compound	functional	remark	work of separation [J/m²]
TiAl(101) on MgWO4(010) (wolframite structure)	ML-r²SCAN+rVV10	this method failed a lab check	1.21
Co(0001) on WSi2(001) (molybdenum disilicide structure)	ML-r²SCAN+rVV10	this method failed a lab check	4.14
Ir(001) on B-ended TiB2(0001) (aluminium diboride structure)	ML-r²SCAN+rVV10	this method failed a lab check	5.64
Sb (0001) on top of BaF₂ (111)	ML-r²SCAN+rVV10	this method failed a lab check	0.21
AgMg (110) on top of V₂C (111)	ML-r²SCAN+rVV10	this method failed a lab check	2.34
CoAl(110) on CaO(001) (rock salt structure)	ML-r²SCAN+rVV10	this method failed a lab check	0.88
Ba (110) on top of CaMoO₄ (112)	ML-r²SCAN+rVV10	this method failed a lab check	1.45
Sn (100) on top of LiNbO₃ (11−20)	ML-r²SCAN+rVV10	this method failed a lab check	0.43
Cd (0001) on top of Al₂SiO₅ (101)	ML-r²SCAN+rVV10	this method failed a lab check	0.44
Zn (0001) on top of Sc₂O₃ (110)	ML-r²SCAN+rVV10	this method failed a lab check	0.82
Bi (0001) on top of TiN (110)	ML-r²SCAN+rVV10	this method failed a lab check	1.18
Cu(111) on YF3(001) (β-YF3 structure)	ML-r²SCAN+rVV10	this method failed a lab check	0.59
Cu (111) on top of YTaO₄ (−111)	ML-r²SCAN+rVV10	this method failed a lab check	0.81
Bi (0001) on top of ThO₂ (110)	ML-r²SCAN+rVV10	this method failed a lab check	0.39
CuZn (110) on top of BeO (11−20)	ML-r²SCAN+rVV10	this method failed a lab check	0.50
Rh(111) on LiF(001) (rock salt structure)	ML-r²SCAN+rVV10	this method failed a lab check	0.44